## Bi1 Cl6 K1 Mg1 (space group P-31c)
ML-r2SCAN+rVV10 results
electron m* (∥ c): 7.0 mₑ

## weberite Ca<sub>2</sub>Sb<sub>2</sub>O<sub>7</sub>
ML-r2SCAN shifted to the HSE06 gap results
estimated absorption threshold measured from the band-gap energy: 0.730 eV

## Cr1 Hf1 Li1 S4 (space group Cm)
ML-DFT-r2SCAN results
relative change in magnetic moment per unit volumetric strain, (dM/M)/(dV/V): 0.24

## Cu2CdGeSeS3 (space group Cm), interstitial H
ML-r2SCAN, against HSE06's band edges results
trap depth of the deepest defect level, relative to the nearest band edge: 0.342 eV

## Y8Ta3Cu3B2Rh3 (space group P4/mmm)
ML-DFT-r2SCAN results
wavelength of the dip in reflectivity: 476 nm

## La2 O7 Zr2 (space group C2/m), N<sub>O</sub>
ML-DFT-HSE06 results
remark: further charges may be stable
charge-state transition level (1-/0) under the CBM: 3.51 eV

## Mo1 Ti1 V4 (space group F-43m)
ML-DFT-r2SCAN results
K/G: 6.42

## Sr8As3Bi3 (space group Fm-3m)
ML-r2SCAN+rVV10 results
v<sub>m</sub>: 1.87 km s⁻¹

## ordered NiSnTe<sub>0.4</sub>S<sub>0.6</sub> (space group P-43m)
ML-DFT-r2SCAN results
spectral reflectance R(λ) at 650 nm: 52.1 %

## Bi9 Nb2 O24 Sb3 (space group P4/mmm), at T = 300 K
ML-DFT-r2SCAN results
median phonon lifetime (heat-carrying modes): 6.0 ps

## As4 Ba3 (space group Fdd2), neutral V<sub>Ba</sub>, in the barium-rich limit
ML-r2SCAN+rVV10 results
unrelaxed defect formation energy: 4.82 eV

## Cd1 Cu1 O2 (space group C2/m)
ML-r2SCAN+U results
Young modulus: 116 GPa

## Bi1 Cr3 Ga4 O12 (space group R32)
ML-r2SCAN+U results
VB1–VB2 splitting in the spin channel of the VBM: 0.054 eV

## Se1 Y1 (space group Fm-3m), (110) surface
ML-DFT-r2SCAN results
azimuthally averaged tensile surface stress: 1.31 N/m

## Mg2Si (space group Fm-3m), interstitial H
ML-r2SCAN with HSE06 band edges results
remark: further charges may be stable
charge-state transition level (0/1+) under the CBM: 0.06 eV

## B4 Ba5 Cl2 O10 (space group C2/c), at T = 300 K
ML-DFT-r2SCAN results
frequency at 50% cumulative lattice thermal conductivity: 36.1 cm⁻¹